Rough figures, taken from calculations and perturbed at random.

The approximate r²SCAN with HSE06 band edges data give the Schottky barrier Φ_p for LaGa2 on N-terminated diamond(110) (remark: this method failed its lab check) as 2.06 eV.
Evaluating the Schottky barrier Φ_p for the rock-salt NbN (100)/cubic Na2S (110) interface (remark: this method failed a lab check: a barrier's change between two metals on one substrate) with approximate r²SCAN+rVV10 with HSE06 band edges gives about 3.24 eV.
Approximate r²SCAN+rVV10 with HSE06 band edges predicts the Schottky barrier Φ_p for the B2 TmTl (100)/cubic MgAl2O4 (100) interface (remark: this method failed a lab check: a barrier's change between two metals on one substrate; 4f levels left out) to be about 4.92 eV.
The approximate r²SCAN+rVV10 with HSE06 band edges value of the Schottky barrier Φ_p for the ε-Cu15Si4 (100)/hexagonal LiO (10-12) interface (remark: this method failed a lab check: a barrier's change between two metals on one substrate) is 2.22 eV.
